# Values estimated by a neural network for possibly hypothetical materials (not simulated directly)

Compound, Space group, Functional, Remark, Result
hexagonal Hf5Ge3 (0001)/cubic Ge (111) stack, -, ML-r²SCAN+rVV10 with HSE06 band edges, this method failed a lab check, electron barrier 0.54 eV
Mg6Ta4V5Mo5O30, I222, ML-r²SCAN+U and HSE06, -, static permittivity 12.7
MgTiNbAu, F-43m, ML-r²SCAN, -, estimated band gap 0.00 eV
Hg2Pd6Sb, "Cmmm, orthorhombic", ML-r²SCAN, -, energy of formation -0.26 eV per atom